Machine-learning estimates, not calculations

cuprous oxide (Pn-3m), manganese diffusing interstitially, cuprite, 2+ charge state by surrogate hybrid DFT (HSE06) => migration barrier 0.57 eV
zinc blende gallium phosphide (F-43m), complex of the hydrogen interstitial and a chlorine-on-phosphorus substitution (H_i–Cl_P) by surrogate hybrid DFT (HSE06) => binding energy (positive if they attract) (Cl_P(+1) + H_i(-1) → Cl_P–H_i(0)) 1.22 eV
w-aluminum nitride, complex of a tantalum-on-aluminum substitution and an iron-on-aluminum substitution (Ta_Al–Fe_Al) by surrogate hybrid DFT (HSE06) (remark: shallow levels aren't counted) => transition level above valence band (0/-1) 4.83 eV
ferroelectric orthorhombic hafnium oxide, complex of a lutetium-on-hafnium substitution and a lutetium-on-hafnium substitution (Lu_Hf–Lu_Hf) by ML-hybrid DFT (HSE06) => binding energy (positive if they attract) (Fermi level at mid-gap) -0.15 eV
diamond-cubic germanium (Fd-3m), complex of substitutional tellurium and substitutional bismuth (Te_Ge–Bi_Ge) by ML-estimated hybrid DFT (HSE06) => binding energy (positive if they attract) (Bi_Ge(+1) + Te_Ge(+2) + 2 e⁻ → Bi_Ge–Te_Ge(+1)) 0.33 eV
α-alumina (R-3c), complex of a tantalum-on-aluminum substitution and a germanium-on-aluminum substitution (Ta_Al–Ge_Al) by ML-hybrid DFT (HSE06) => binding energy (positive if they attract) (Ge_Al(+1) + Ta_Al(+2) → Ge_Al–Ta_Al(+3)) -0.82 eV
hafnon (hafnium silicate), complex of the copper interstitial and an oxygen vacancy defect (Cu_i–v_O) by ML-hybrid DFT (HSE06) (remark: shallow levels aren't counted) => transition level below conduction band (0/-1) 1.69 eV
wurtzite ZnO (P63mc), Sc on Zn's site next to interstitial Zn by ML-hybrid DFT (HSE06) => binding energy (positive if they attract) (Fermi level at the conduction band's bottom) -0.26 eV
cubic aluminum arsenide, complex of the sodium interstitial and an antimony-on-aluminum substitution (Na_i–Sb_Al) by estimated hybrid DFT (HSE06) (remark: shallow levels aren't counted) => transition level below conduction band (+3/+2) 1.49 eV
monoclinic ZrO2 (P21/c), Ba on Zr's site next to Be on Zr's site by surrogate hybrid DFT (HSE06) => binding energy (positive if they attract) (between neutral defects) 2.4 eV
cubic scandium oxide (Ia-3), complex of the iron interstitial and a nitrogen-on-oxygen substitution (Fe_i–N_O) by estimated hybrid DFT (HSE06) (remark: shallow levels aren't counted) => transition level above valence band (+5/+3) 0.97 eV
YAG (Ia-3d), sulfur diffusing interstitially, garnet, 2+ charge state by ML-predicted hybrid DFT (HSE06) => migration barrier 1.29 eV